Values estimated by a neural network for possibly hypothetical materials (not calculations).

barium hexafluoroplatinate(IV) (P3̄1c) was studied in ML-r2SCAN + spin-orbit coupling, where its magnitude of the conduction-band spin splitting equals 0.0 meV.

Ba₃CdIn₂Ga₂Se₁₀ (P2₁2₁2) was studied in ML-hybrid DFT (HSE06), where its predicted fundamental gap including spin–orbit effects equals 2.27 eV.